| Compound | Space group | Case | Functional | Result |
|---|---|---|---|---|
| (001) tetragonal La2OTe2 surface | #129 | - | an ML model of the study of adsorption in HSE06+D4 (starting from r2SCAN's structures) | H adsorption energy (HSE06+D4) 1.35 eV |
| (110) tetragonal intermetallic CaHoIn2 surface | #123 | - | ML-RPBE | ΔE_N (RPBE) -0.70 eV |
| (100) cubic ruthenium monosilicide surface | #198 | - | an ML model of the study of adsorption in HSE06+D4 (starting from r2SCAN's structures) | CO adsorption energy (HSE06+D4) -2.10 eV |
| (100) orthorhombic intermetallic BaPd2Cu surface | #59 | - | an ML model of the study of adsorption in HSE06+D4 (starting from r2SCAN's structures) | H adsorption energy (HSE06+D4) -0.70 eV |
| ZrNb13N | P4/mmm | (111) surface | an ML model of the study of adsorption in HSE06 (starting from r2SCAN+rVV10's structures) | H adsorption energy (HSE06) -1.16 eV |
| (116) tetragonal intermetallic CsReSnPd4 surface | #119 | - | ML-RPBE | ΔE_O (RPBE) -0.20 eV |
| (210) orthorhombic zirconium monosilicide surface | #62 | - | ML-r2SCAN meta-GGA | r²SCAN adsorption energy of CO -1.24 eV |
| (101) orthorhombic K3MoO(SH)S3 surface | #31 | - | an ML model of the study of adsorption in HSE06+D4 (starting from r2SCAN's structures) | F adsorption energy (HSE06+D4) 0.12 eV |
| (100) monoclinic intermetallic Hf2AuAg surface | #11 | - | ML-RPBE | ΔE_O (RPBE) -2.17 eV |
| (110) cubic intermetallic Li9Co7 surface | #221 | - | ML-RPBE | CO adsorption energy (RPBE) -1.39 eV |
| (0001) hexagonal intermetallic ZrNiRu surface | #194 | - | ML-RPBE | ΔE_Cl (RPBE) -1.85 eV |
| (110) cubic VAsCu surface | #198 | - | ML-BEEF-vdW, on RPBE's structures | ΔE_ads of H* (DFT, BEEF-vdW) -0.24 eV |
| Hg4Se3S | R3m | (11-20) surface | ML-RPBE | ΔE_H (RPBE) 0.45 eV |
| (11-1) monoclinic Sn6Re4OSe surface | #8 | - | ML-RPBE | ΔE_C (RPBE) 2.59 eV |
| (0001) rhombohedral intermetallic Co7Pd5Be10 surface | #166 | - | ML-RPBE | ΔE_H (RPBE) -0.17 eV |
| Ga4Ni9Sb2P2 | Pmmm | (112) surface | an ML model of the study of adsorption in HSE06+D4 (starting from r2SCAN's structures) | OH adsorption energy (HSE06+D4) -0.42 eV |
| (114) tetragonal Mn5F2Sn surface | #139 | - | ML-RPBE | ΔE_C (RPBE) 2.12 eV |
| (001) orthorhombic Ta2TiGePd6Ru3 surface | #47 | - | an ML model of the study of adsorption in HSE06 (starting from r2SCAN's structures) | O adsorption energy (HSE06) 0.30 eV |
| ScB12 | Fm-3m | (100) surface | ML-r2SCAN meta-GGA | r²SCAN adsorption energy of H2O -1.09 eV |
| (102) tetragonal BaIn2GeP4 surface | #82 | - | ML-r2SCAN meta-GGA | ΔE_O* (r2SCAN) -0.46 eV |
| tetragonal hafnium zirconium titanium silicide (HfZr4TiSi4) | #83 | (001)-oriented surface | ML-RPBE | ΔE_H (RPBE) -0.94 eV |
| (010) orthorhombic K4Zr2InSbTeSe8 surface | #31 | - | ML-RPBE | OH adsorption energy (RPBE) 0.53 eV |
| (011) orthorhombic intermetallic NbReCo surface | #74 | - | ML-BEEF-vdW, on RPBE's structures | ΔE_ads of O* (DFT, BEEF-vdW) -2.08 eV |
| tetragonal nickel palladium germanide (Ni2PdGe2) | #129 | (001)-oriented surface | an ML model of the study of adsorption in HSE06 (starting from r2SCAN's structures) | ΔE_ads(OH) at the HSE06 level 0.43 eV |
| (151) orthorhombic intermetallic Pt2Au4Ga surface | #65 | - | an ML model of the study of adsorption in HSE06+D4 (starting from r2SCAN's structures) | CO adsorption energy (HSE06+D4) -1.65 eV |
| tetragonal rhodium aluminum silicide (Rh4Al3Si) | #123 | (104)-oriented surface | ML-RPBE | OH adsorption energy (RPBE) -0.42 eV |
| (100) cubic intermetallic LiHf14Cd2Mo7 surface | #215 | - | ML-RPBE | CO adsorption energy (RPBE) -2.94 eV |
| orthorhombic iridium rhodium selenide (Ir16RhSe6) | #36 | (100)-oriented surface | ML-BEEF-vdW, on RPBE's structures | CO adsorption energy (BEEF-vdW) -0.84 eV |
| (001) tetragonal intermetallic HfZnCu surface | #129 | - | ML-RPBE | ΔE_Cl (RPBE) -1.35 eV |
| triclinic zirconium scandium antimonide (Zr5Sc3Sb) | #2 | (101)-oriented surface | ML-r2SCAN meta-GGA | ΔE_O* (r2SCAN) -3.78 eV |
| (10-14) rhombohedral KSb2O4H2Te2 surface | #148 | - | an ML model of the study of adsorption in HSE06 (starting from r2SCAN's structures) | H adsorption energy (HSE06) 0.12 eV |
| tetragonal sodium lithium aluminum germanide (NaLiAl14Ge2) | #129 | (001)-oriented surface | ML-r2SCAN meta-GGA | ΔE_F* (r2SCAN) -1.24 eV |